K2Cr6P3Se6 [P-62m] by ML-DFT-r2SCAN -> bulk modulus 47.3 GPa